Values estimated by a neural network (not first-principles results)

compound, space group, method, resistivity at 300 K [μΩ cm]
Ti2AlCr4, P-4m2, ML-PBEsol + spin-orbit coupling, 82
Pd2ZrSb, Amm2, ML-PBEsol + spin-orbit coupling, 67